Estimated by a model fitted to DFT

| Crystal | System | Functional | Remark | Result |
|---|---|---|---|---|
| 4H-silicon carbide | Ti at the Si position next to an interstitial Cr atom ($\mathrm{Ti_{Si}}$–$\mathrm{Cr_{i}}$) | ML-estimated HSE | shallow levels aren't counted | (0/+1) CTL above the VBM 2.04 eV |
| ferroelectric orthorhombic hafnium oxide | O vacancy next to an interstitial Cr atom ($\mathrm{V_{O}}$–$\mathrm{Cr_{i}}$) | ML-predicted HSE | - | pairing energy (($\mathrm{V_{O}}$-$\mathrm{Cr_{i}}$)$^{+1}$ from $\mathrm{V_{O}}^{+1}$ + $\mathrm{Cr_{i}}^{0}$, positive if bound) 1.33 eV |